Estimates, from a fitted model

compound | ML-estimated thermal conductivity [W/m·K]
Rb3GaSb2: 0.9
I2O7: 5.6
Zn3Si2Te6: 2.1
CsGdTe2: 1.1
CsDyO2 (#166): 2.1
Ba0.98Ca0.02Fe2As2: 2.4
Cl2CsRb: 0.9
Mo0.69W0.31S0.4O1.6: 16
BeCr2Se4: 3.6
La3Al5O12: 6.8
ZrCrTe3: 1.2
Y0.15Zr0.85O1.926: 2.1
GaBr (gallium(I) bromide): 1.2
Co(YbTe2)2: 0.9
Sm3DySnS8: 0.9
Si0.02Ge0.98: 17